| compound | space group | method | remark | result |
|---|---|---|---|---|
| CsPr2Ag3Te5 | Cmcm | ML-DD-r²SCANH with spin-orbit coupling | 4f levels left out | estimated energy band gap 1.5 eV |
| melt-quenched amorphous Si0.55Ta0.24Y0.21O2.02 | - | ML-HSE06 | a learned potential made the glass | estimated electronic gap counting tail states 5.2 eV |
| Sn-terminated CaSnO3 (010) (orthorhombic perovskite type)/W (110) interface | - | ML-r²SCAN+rVV10 with HSE06 band edges | - | E_c − E_F at the interface 0.8 eV |
| CaO (110) (rock salt type)/Fe (110) interface | - | ML-r²SCAN+rVV10 with HSE06 band edges | - | E_c − E_F at the interface 1.8 eV |
| VRh on GaAs(001) | - | ML-r²SCAN with HSE06 band edges | this method failed a lab check | E_c − E_F at the interface 0.6 eV |
| ScTa3N6 | R3 | ML-r²SCAN | without LO-TO splitting | top zone-centre optical mode 827 cm-1 |
| Mg4S3Cl6 | P3 | ML-r²SCANh | - | ΔE_f -1.7 eV/atom |
| K3Bi3TiS8 | R-3m | ML-HSE06 | - | estimated energy band gap 2.0 eV |
| ZrSnF6 | P2/c | ML-PBEsol | - | estimated energy band gap 3.9 eV |
| InPdBi | F-43m | ML-r²SCAN | - | G 18 GPa |
| amorphous SiO2/HfO2 with a dipole layer of Mo oxide (10.9×10¹⁴ cations/cm²) | - | ML-r²SCAN | a learned potential made the glass; this method failed a lab check; the HfO2 is largely crystalline | ΔV_th -0.25 V |
| monolayer MoS2 on TiS2 | - | ML-r²SCAN+rVV10 | - | unrelaxed W_sep 0.3 J/m2 |